# Surrogate-model predictions (not first-principles results)

| crystal | symmetry | theory | remark | estimated band gap E_g [eV] |
|---|---|---|---|---|
| BaScBS4 | P21/m | ML-HSE06 with spin-orbit coupling | - | 2.36 |
| K6OBr4 | R-3c | ML-HSE | - | 3.07 |
| AgAl3P2Se2 | P-4m2 | ML-DD-r²SCANH with spin-orbit coupling | - | 2.46 |
| CaYAgTe3 | P21/m | ML-HSE | - | 1.11 |
| RbK3ZnSb2 | P63/mmc | ML-HSE | - | 1.42 |
| BiAsTeSeS | R3m | ML-HSE | - | 0.87 |
| Ba2AuAs | Fm-3m | ML-HSE | - | 0.97 |
| C6H2O2N2Cl2 | Cm | ML-HSE | - | 3.18 |
| PbCa(O2)2 | C2/m | ML-G0W0 with spin-orbit coupling | - | 2.82 |
| Sr3ZnPdS6 | R-3c | ML-HSE | - | 1.86 |
| Pb5Zr3Ti2O15 | Cm | ML-HSE | - | 3.84 |
| SmCrO4Cl | P21 | ML-HSE | 4f levels left out | 3.10 |
| RbAg2YCl6 | P-42m | an ML model of an optimally tuned hybrid with spin-orbit coupling | - | 5.70 |
| Lu3Sc13O24 | P1 | ML-HSE | - | 5.78 |
| CaCu2BS4 | I-42m | ML-HSE | - | 0.00 |
| KHf4O7N | P-1 | ML-HSE | - | 5.10 |